Estimates from a network trained on simulations (not simulated directly):

With ML-r2SCAN, we obtain for Ti3PdPt2In3 (P-62m) an energy of cohesion of 4.76 eV per atom.
With ML-r2SCAN, we obtain for Y₃Zr₄Mn₁₀Co₄Ni₂Pd (R3m, rhombohedral) an energy of cohesion of 4.37 eV per atom.
With ML-r2SCAN+rVV10, we obtain for Al2GeTe2 (P-421m) an energy of cohesion of 3.60 eV per atom.
Calculations on Ru₂Fe₇Ga₃ (Immm, orthorhombic) with ML-r2SCAN yield an energy of cohesion of 4.57 eV per atom.
With ML-r2SCAN, we obtain for Na₃Y₄CuSe₂S₆ (P2₁, monoclinic) an energy of cohesion of 4.85 eV per atom.
Calculations on MgW₃Ru₃P₄ (P-6m2, hexagonal) with ML-r2SCAN yield an energy of cohesion of 5.74 eV per atom.
With ML-r2SCAN+rVV10, we obtain for C₇H₁₉ClN₂ (P2₁, monoclinic) an energy of cohesion of 4.03 eV per atom.
With ML-r2SCAN, we obtain for Cs₃IrGa₂ (P3m1, trigonal) an energy of cohesion of 2.63 eV per atom.
Calculations on CPo (R3m, rhombohedral) with ML-r2SCAN+rVV10 yield an energy of cohesion of 4.60 eV per atom.
With ML-r2SCAN, we obtain for SnPdTe (Pnma, orthorhombic) an energy of cohesion of 3.61 eV per atom.
With ML-r2SCAN, we obtain for Y2PaRu2 (Immm) an energy of cohesion of 5.87 eV per atom.
Calculations on HoNiSb₂ (P4/nmm, tetragonal) with ML-r2SCAN yield an energy of cohesion of 4.21 eV per atom.